Estimates, from a fitted model

Columns: ML-estimated melting point [kelvin]; ML-estimated formation enthalpy per atom [eV/atom]; ML-estimated volume per atom [Å³]; ML-estimated thermal conductivity [W/(cm K)]; ML-estimated polycrystalline bulk modulus [GPa]
SF2O is 160 -1.56 16.27 0.014 6.2
WO2.96F0.04 [Pm-3m] is 1800 -2.17 14.03 0.09 153
cobalt diboride [P6/mmm] is 1800 -0.17 7.45 0.42 256
Cu20Sn9 is 970 -0.04 15.19 0.8 105
Pd3MnCo2 is 1500 -0.18 13.78 0.55 161
ZnTe4Ag2Sn is 960 -0.25 31.1 0.012 39.4
K0.4Cs0.6Cl is 890 -2.28 35.8 0.011 17.1
BaPdBrF3 is 980 -2.53 20.2 0.012 38.1